Estimated by a model fitted to DFT

P-31c Ti6O(0001) on Fm-3m BaF2(111) was studied in ML-predicted r2SCAN+rVV10 (remark: this method failed a lab check: work of separation), where its interfacial work of separation equals 1.08 J/m2.

Within ML-predicted r2SCAN+rVV10, the tetragonal WB (001)/monoclinic Co2Al9 (001) interface is found to have an interfacial work of separation of 4.13 J/m2.

Within ML-predicted r2SCAN+rVV10, the L12 VRh3 (110)/orthorhombic Pd2B (010) interface is found to have an interfacial work of separation of 4.09 J/m2.

Ni(111) on B-ended TaB2(0001) (aluminium diboride structure) was studied in ML-predicted r2SCAN+rVV10 (remark: this method has passed no lab check, and failed one on pairs that react), where its interfacial work of separation equals 4.43 J/m2.